Surrogate-model predictions

Calculations on CoPt(100) (P4/mmm) on top of HfIr3(111) (Pm-3m) with ML-estimated r2SCAN+rVV10 yield a work of separation W_sep of 4.37 J/m2.